Rough figures, taken from calculations and perturbed at random.

This section concerns amorphous Be₀.₈Ti₀.₂O₁.₂ on a ML MoS₂ substrate (remark: a learned potential made the glass; this method failed its lab check), whose conduction band offset (Be₀.₈Ti₀.₂O₁.₂ minus MoS₂) in approximate r2SCAN with hybrid band edges is 2.38 eV.
In approximate r2SCAN+rVV10 with HSE06 band edges, the ΦBn associated with Cmcm YSi(010) on P21/c Ba2Bi2O5(10-1) (remark: this method failed a lab check: a barrier's change between two metals on one substrate) is about -0.4 eV.
For reference, the approximate r2SCAN+rVV10 with HSE06 band edges ΦBn for Fd-3m ZrW2(100) on Pnma Sb2S3(100) (remark: this method failed a lab check: a barrier's change between two metals on one substrate) is 1.0 eV.
For the ΦBn for a Sb contact on CdS(0001) (remark: this method failed a lab check: a barrier's change between two contacts on one III–V crystal; this method failed a lab check: a barrier's change between two nitrides or other such compounds on Si or Ge), the approximate r2SCAN with HSE06 band edges value is 0.01 eV.
What does approximate r2SCAN+rVV10 with HSE06 band edges give for the ΦBn of a film of Rh(001) on rutile-type TiO₂(100)? 0.34 eV.
We consider P4₁2₁2 Ti₅Si₄(001)/I4/mmm Ba₂ZrO₄(001) (remark: this method failed a lab check: a barrier's change between two metals on one substrate), for which the approximate r2SCAN+rVV10 with HSE06 band edges ΦBn is 0.39 eV.
With approximate r2SCAN with HSE06 band edges, the ΦBn for AgZn on 4H-SiC(000-1) (remark: this method failed its lab check) is about 2.88 eV.
At the approximate r2SCAN with hybrid band edges level, the conduction band offset (Ga₀.₆Si₀.₄O₁.₇ minus 4H-SiC) for amorphous Ga0.6Si0.4O1.7 on 4H-SiC (remark: a learned potential made the glass; this method failed a lab check: barrier for electrons) is about -0.16 eV.
[approximate r2SCAN with HSE06 band edges] The ΦBn for K on CdZnTe2(001) (remark: this method failed a lab check: a barrier's change between two contacts on one III–V crystal; this method failed a lab check: a barrier's change between two nitrides or other such compounds on Si or Ge) is 0.30 eV.
With approximate r2SCAN+rVV10 with HSE06 band edges, the ΦBn for ML PtTe₂ supported on AuIn₂(111) (remark: this method failed a lab check: a barrier's change between two contacts, against spectra) is 0.52 eV.
With exchange and correlation described by approximate r2SCAN with HSE06 band edges, the ΦBn for TiPt3 on InAlAs2(001) (remark: this method failed its lab check) is 0.48 eV.
